Rough figures, taken from calculations and perturbed at random

monoclinic IGZO in P2/m, Sn incorporated on the Ga sublattice adjacent to Al incorporated on the Ga sublattice, ordered mixed crystal
functional: approximate DFT-HSE06
pairing energy for neutral pair from neutral constituents (positive = bound): -0.14 eV